# Predictions of a model fitted to DFT for possibly hypothetical materials (not simulated directly)

| Formula | Symmetry | Method | High-frequency relative permittivity |
|---|---|---|---|
| O6TiTl2V | #146 | ML-HSE06 | 6.9 |